amorphous 45CaO·32GeO2·23ZnO | ML-r2SCAN+rVV10 (remark: a learned potential made the glass) | modulus of elasticity 74 GPa
amorphous Ta43H57 at 1.725 g/cm³ | ML-r2SCAN+rVV10 (remark: a learned potential made the glass) | modulus of elasticity 131 GPa
amorphous 75.8SiO2·15.5Al2O3·8.7La2O3 | ML-r2SCAN+rVV10 (remark: a learned potential made the glass) | modulus of elasticity 75 GPa
amorphous 56.2Ta2O5·25HfO2·18.8TiO2 | ML-r2SCAN+rVV10 (remark: a learned potential made the glass) | modulus of elasticity 100 GPa
amorphous Sn13Ge23Se64 | ML-r2SCAN+rVV10 (remark: a learned potential made the glass) | modulus of elasticity 18.7 GPa
amorphous Si54B7Se39 | ML-r2SCAN+rVV10 (remark: a learned potential made the glass) | modulus of elasticity 45.2 GPa
amorphous Si0.59B0.21Al0.1Sr0.1O0.249N0.997 | ML-r2SCAN+rVV10 (remark: a learned potential made the glass) | modulus of elasticity 166 GPa
amorphous Mo45Si35Zr20 oxide | ML-r2SCAN+rVV10 (remark: a learned potential made the glass) | modulus of elasticity 54 GPa
amorphous 70.7TeO2·20.7BaO·8.7Nb2O5 | ML-r2SCAN+rVV10 (remark: a learned potential made the glass) | modulus of elasticity 41.7 GPa
amorphous W63P37 | ML-r2SCAN (remark: a learned potential made the glass; the modulus is about 15% above a fully relaxed glass's) | modulus of elasticity 214 GPa
amorphous Ta9As37Sb12S42 | ML-r2SCAN+rVV10 (remark: a learned potential made the glass) | modulus of elasticity 24.1 GPa
amorphous 99SiO2·1Al2O3 | ML-r2SCAN+rVV10 (remark: a learned potential made the glass) | modulus of elasticity 68 GPa
amorphous 58.7Nb2O5·34.7ZrO2·6.6Y2O3 | ML-r2SCAN+rVV10 (remark: a learned potential made the glass) | modulus of elasticity 84 GPa
amorphous (In2O3)0.305(SnO2)0.473(Ga2O3)0.221 | ML-r2SCAN+rVV10 (remark: a learned potential made the glass) | modulus of elasticity 118 GPa
amorphous 55.3SiO2·38.3MgO·6.4Y2O3 | ML-r2SCAN+rVV10 (remark: a learned potential made the glass) | modulus of elasticity 94 GPa
amorphous Ni70Ga16B14 | ML-r2SCAN (remark: a learned potential made the glass; the modulus is about 15% above a fully relaxed glass's) | modulus of elasticity 117 GPa